Estimates for ideal, clean interfaces

[ML-predicted r²SCAN+rVV10] Pm-3m YAg(110) on C2/m Ni3Sn4(001): ideal work of separation (W_sep) = 2.38 J/m^2
[ML-predicted r²SCAN+rVV10] ZrC(110) with an Ir(111) overlayer (remark: this method has passed no lab check, and failed one on pairs that react): separation work = 4.89 J/m^2